Surrogate-model predictions

Compound & Theory & Remark & Result \\
\hline
BaMg2Sb2(0001) (P-3m1) with a TaRu(110) (P4/mmm) overlayer & estimated r2SCAN+rVV10 & this method failed a lab check: work of separation & work per unit area to separate the interface into two free surfaces 2.05 J/m^2 \\
ZrO2(110) (Fm-3m) with a MoO2(101) (P42/mnm) overlayer & estimated r2SCAN+rVV10 & this method failed a lab check: work of separation & work per unit area to separate the interface into two free surfaces 2.06 J/m^2 \\
WTe2(001) (Pmn21) with a Sn(101) (I41/amd) overlayer & estimated r2SCAN+rVV10 & - & work per unit area to separate the interface into two free surfaces 0.39 J/m^2 \\
Li2Te(111) (Fm-3m) with a Mg3Sb2(01-11) (P-3m1) overlayer & estimated r2SCAN+rVV10 & - & work per unit area to separate the interface into two free surfaces 0.32 J/m^2 \\
LaP(100) (Fm-3m) with an YSi2(10-10) (P6/mmm) overlayer & estimated r2SCAN+rVV10 & this method failed a lab check: work of separation & work per unit area to separate the interface into two free surfaces 1.05 J/m^2 \\
Fm-3m ZrB12(110) on Pm-3m Cu3Au(110) & estimated r2SCAN+rVV10 & - & work per unit area to separate the interface into two free surfaces 3.57 J/m^2 \\
P213 PtAl(111) on Fm-3m CdF2(111) & estimated r2SCAN+rVV10 & this method failed a lab check: work of separation & work per unit area to separate the interface into two free surfaces 1.11 J/m^2 \\
film of La(111) on RuO2(110) & estimated r2SCAN+rVV10 & this method has passed no lab check, and failed one on pairs that react & reversible work per unit area to separate the interface into two free surfaces 4.7 J/m^2 \\
InTaO4(010) (P2/c) with a VIr3(111) (Pm-3m) overlayer & estimated r2SCAN+rVV10 & this method failed a lab check: work of separation & work per unit area to separate the interface into two free surfaces 1.99 J/m^2 \\
Pb(110) (Fm-3m) with a HoHg(100) (Pm-3m) overlayer & estimated r2SCAN+rVV10 & - & work per unit area to separate the interface into two free surfaces 2.05 J/m^2 \\
Li2O(111) (Fm-3m) with a PtCoO2(0001) (R-3m) overlayer & estimated r2SCAN+rVV10 & this method failed a lab check: work of separation & work per unit area to separate the interface into two free surfaces 1.42 J/m^2 \\
Cr(110) (Im-3m) with an AcH2(110) (Fm-3m) overlayer & estimated r2SCAN+rVV10 & - & work per unit area to separate the interface into two free surfaces 1.77 J/m^2 \\
P6/mmm NbB2(0001) on P63/mmc ZrNi3(10-11) & estimated r2SCAN+rVV10 & - & work per unit area to separate the interface into two free surfaces 5.41 J/m^2 \\
Ba3P2O8(0001) (R-3m) with a LaRh2(111) (Fd-3m) overlayer & estimated r2SCAN+rVV10 & this method failed a lab check: work of separation & work per unit area to separate the interface into two free surfaces 1.26 J/m^2 \\
Pt3Te4(0001) (R-3m) with a V3Sn(110) (Pm-3n) overlayer & estimated r2SCAN+rVV10 & - & work per unit area to separate the interface into two free surfaces 2.97 J/m^2 \\
Ge(110) (Fd-3m) with a Na(100) (Im-3m) overlayer & estimated r2SCAN+rVV10 & this method failed a lab check: work of separation & work per unit area to separate the interface into two free surfaces 1.48 J/m^2 \\
P4/mmm TiAl(101) on R-3m Bi(01-12) & estimated r2SCAN+rVV10 & - & work per unit area to separate the interface into two free surfaces 1.87 J/m^2 \\
LaAlO3(11-20) (R-3c) with a Ti2AlC(0001) (P63/mmc) overlayer & estimated r2SCAN+rVV10 & this method failed a lab check: work of separation & work per unit area to separate the interface into two free surfaces 2.46 J/m^2 \\
InAs(110) (F-43m) with a Na(110) (Im-3m) overlayer & estimated r2SCAN+rVV10 & this method failed a lab check: work of separation & work per unit area to separate the interface into two free surfaces 1.02 J/m^2 \\
Ca2SnO4(010) (Pbam) with a CsCl(100) (Pm-3m) overlayer & estimated r2SCAN+rVV10 & - & work per unit area to separate the interface into two free surfaces 0.65 J/m^2 \\
Y2C3(110) (I-43d) with a Pt(111) (Fm-3m) overlayer & estimated r2SCAN+rVV10 & - & work per unit area to separate the interface into two free surfaces 3.6 J/m^2 \\
ScNi2(111) (Fd-3m) with an Os(0001) (P63/mmc) overlayer & estimated r2SCAN+rVV10 & - & work per unit area to separate the interface into two free surfaces 5.26 J/m^2 \\
AgTaF6(001) (P42/mcm) with a LaSe(100) (Fm-3m) overlayer & estimated r2SCAN+rVV10 & this method failed a lab check: work of separation & work per unit area to separate the interface into two free surfaces 1.17 J/m^2 \\
In(110) (I4/mmm) with a NdHg(110) (Pm-3m) overlayer & estimated r2SCAN+rVV10 & - & work per unit area to separate the interface into two free surfaces 1.52 J/m^2 \\